amorphous Si65Lu35 oxynitride with 40% N
functional: ML-r2SCAN+rVV10
remark: a learned potential made the glass
per-atom formation energy: -2.42 eV atom⁻¹